Surrogate-model predictions

Formula; Case; Theory; Pair binding energy (Ag_Si (q = -3) + P_N (q = 0) → (Ag_Si–P_N) (q = -3), > 0 is attractive) [eV]
β-Si₃N₄; complex of an Ag dopant on a Si site and a P dopant on a N site; estimated hybrid DFT (HSE06); 0.58